Estimates from a network trained on simulations (not first-principles results):

With ML-PBEsol, we obtain for Ta2TiAl9InCo3Ni6 in P2/m a ρ(300 K) of 27.2 μΩ-cm. With ML-r²SCAN+rVV10, we obtain for a-ZnO-GeO2-Ga2O3-WO3 (16.9 mol% GeO2, 8.5 mol% WO3 and 5.8 mol% Ga2O3, balance ZnO) (remark: a learned potential made the glass) an E_form of -1.76 eV per atom. Calculations on AlMoB3 in P4/mbm with ML-r2SCAN yield a r2SCAN plasma frequency of 4.07 eV. Calculations on MgZr2V2Ru6Au2 in P3m1 with ML-r2SCAN yield a free-carrier plasma frequency of 2.80 eV. With ML-r2SCAN, we obtain for the dilute limit of Ni doping in β-wolfram a heat of solution with respect to the pure elemental solute of 0.68 eV. With ML-HSE06, we obtain for SrSiAs2 in C2/c a predicted band gap of 1.43 eV. Calculations on a-Si0.81B0.19OxNy (N/(N+O) = 0.36) with ML-r²SCAN+rVV10 (remark: a learned potential made the glass) yield an elastic modulus (E) of 111 GPa. Calculations on a β-Al0.25Ga1.75O3/β-Ga2O3 heterostructure (substrate: β-Al1.5In0.5O3(010)) with an ML model of a dielectric-dependent hybrid+SOC (remark: this method failed a lab check) yield a ΔEc (β-Ga2O3 relative to β-Al0.25Ga1.75O3) of -0.25 eV.